| Formula | Symmetry | Case | Functional | Remark | Result |
|---|---|---|---|---|---|
| interface of β-AlxIn1−xGaO3 (x = 0.5) with β-Ga2O3 on a (−201) β-Al0.5Ga1.5O3 substrate | - | - | an ML model of a dielectric-dependent hybrid + SOC | this method failed a lab check | valence band step from the second layer to the first layer 0.44 eV |
| Ti7Mo24Pt(111) | Fm-3m, no. 225 | - | ML-PBEsol | - | surface energy σ 3.16 J/m² |
| HfTa2Ga | Cmcm | - | ML-r2SCAN | - | G 64 GPa |
| iridium (Ir) | Fm-3m, no. 225 | Ge in dilute solid solution | ML-r2SCAN | - | ΔH_sol (elemental solute reference) 0.46 eV |
| amorphous SiO2/HfO2 interface modified by an oxide layer of 50 at.% Ge and 50 at.% Pm on a cation basis | - | - | ML-r2SCAN | a learned potential made the glass; this method failed a lab check; the HfO2 is largely crystalline | Vth shift -0.292 V |
| Ca4LaTe5 | I4/m, no. 87 | - | ML-rev-vdW-DF2 | - | enthalpy of formation -1.69 eV/atom |
| hexagonal WSe2(0001)/monoclinic TaSb2(20-1) stack | - | - | ML-r²SCAN+rVV10 | this method failed a lab check | W_sep 0.33 J/m² |
| hafnium oxide (HfO2) | P2_1/c, no. 14 | niobium on the hafnium site | ML-DD-RSH-CAM | further charges may be stable | (+1/0) donor level above the valence band 4.18 eV |
| a-Ti32.8Y3.9La2.8O30.3N30.3 | - | - | ML-r²SCAN with HSE06's shift | a learned potential made the glass; this method failed a lab check | predicted optical band gap (Tauc) 2.98 eV |
| Ni2BiAs | Pbcm, no. 57 | - | ML-r2SCAN | - | B0 117 GPa |
| RhSnTe | P2_1/c, no. 14 | - | ML-r²SCAN+rVV10 | - | enthalpy of formation -0.52 eV/atom |
| CdGa4Sb4Se | Cm, no. 8 | hydrogen interstitial, at the chemical potential limit most favorable to the defect | ML-r²SCAN with HSE06 band edges | further charges may be stable | midgap formation energy 1.79 eV |